Estimates, from a fitted model

Subject: Nb0.91Ti0.09FeSb ML-estimated longitudinal sound velocity v_L
Hi, the value is 5.7 km s⁻¹.
Subject: InKO8Si3 ML-estimated bulk modulus
Hi, the value is 62 GPa.